Calculated results with some random noise added

Calculations on substitutional Zr on the Sc site adjacent to an O vacancy (ZrSc–VO) in cubic scandium sesquioxide with approximate HSE06 yield a (0/+1) donor level above the valence band of 4.69 eV.
Calculations on substitutional S on the N site adjacent to a N vacancy (SN–VN) in zincblende boron nitride with approximate HSE06 (remark: S_N–v_N can rearrange into a lower defect; at or just beyond a band edge in HSE06) yield a (+2/+3) triple donor level above the valence band of -0.01 eV.